Properties predicted by machine learning for possibly hypothetical materials (not calculations)

[ML-r2SCAN] Pd₇Au₂Sn₂ (space group C2/m): volume-normalized absorption cross section of a small nanosphere in water (700–1350 nm) = 4.96 μm²/μm³